Surrogate-model predictions

We ran ML-estimated r2SCAN+rVV10 on Pmn21 Cu2CdGeS4(010) on P42/mmc PtS(110) and found that its work of separation is 0.76 J/m².

We ran ML-estimated r2SCAN+rVV10 on CaGeN2(001) deposited on Mg2Si(111) and found that its work of separation is 1.48 J/m².

When Fe4N(100) deposited on Ba4Sb2O(001) is calculated with ML-estimated r2SCAN+rVV10 (remark: this method failed a lab check: work of separation), the work of separation is 1.32 J/m².

We ran ML-estimated r2SCAN+rVV10 on TbZn(110) deposited on Zr5Al3C(10-10) and found that its work of separation is 2.42 J/m².

We ran ML-estimated r2SCAN+rVV10 on InTe(111) deposited on LuRh2(100) and found that its work of separation is 2.6 J/m².

When P6/mmm LaGa2(0001) on Fm-3m Cu(100) is calculated with ML-estimated r2SCAN+rVV10, the work of separation is 2.85 J/m².

When BaAg2(011) deposited on Pd2Si(11-21) is calculated with ML-estimated r2SCAN+rVV10, the work of separation is 1.83 J/m².

We ran ML-estimated r2SCAN+rVV10 on P4/mcc NbTe4(111) on Pnma BaCl2(001) (remark: this method failed a lab check: work of separation) and found that its work of separation is 0.3 J/m².

When Mo5Ge3(101) deposited on Nb5Te4(110) is calculated with ML-estimated r2SCAN+rVV10, the work of separation is 1.9 J/m².

When Li(111) deposited on GaS(0001) is calculated with ML-estimated r2SCAN+rVV10 (remark: this method failed a lab check: work of separation), the work of separation is 0.68 J/m².

When PtO2(010) deposited on RuSb2(110) is calculated with ML-estimated r2SCAN+rVV10, the work of separation is 2.73 J/m².

When TiSi2(111) (C54 structure) covered by Pt3Sn(111) is calculated with ML-estimated r2SCAN+rVV10 (remark: this method has passed no lab check, and failed one on pairs that react), the work of separation is 3.03 J/m².